# Values estimated by a neural network (not first-principles results)

Compound, Functional, Remark, Effective work function [eV]
YSc–a-Al₂O₃ interface, ML-r2SCAN, a learned potential made the glass; this method failed a lab check, 3.40